| Formula | Symmetry | Case | Method | Remark | Result |
|---|---|---|---|---|---|
| Nb3B4(001)/CaMg2As2(10-11) interface | - | - | ML-r2SCAN+rVV10 | this method failed a lab check | separation work 1.7 J/m2 |
| AgGaSiO4 | I-4 | - | ML-r²SCAN | - | CBM effective mass 0.4 mₑ |
| Bi1 Mo3 O20 S2 Sb4 | C2/c, #15 | - | ML-r²SCAN | - | ε∞ 4.5 |
| TlMg3Se2 | C2/m | (100) surface | ML-r²SCAN | - | ionization energy 4.1 eV |
| AlSb(111)B on a MgTe(10-10) substrate | - | - | ML-r2SCAN+rVV10 with HSE06 band edges | - | valence band offset Ev(film) − Ev(substrate) 1.1 eV |
| Co2 Nb1 Tb1(001) surface | P4/mmm, #123 | - | an ML model of the study of adsorption in HSE06 (starting from r2SCAN's structures) | - | HSE06 adsorption energy of NH3 -0.8 eV |
| Ca3 Co1 O6 Sc1 | R-3c, #167 | - | ML-r2SCAN+U | - | low-frequency dielectric constant 14 |
| Ag1 B1 Cl11 Cu2 Gd4 Pd1 | Pmm2, #25 | - | ML-r2SCAN+rVV10 | - | predicted electronic band gap 0.1 eV |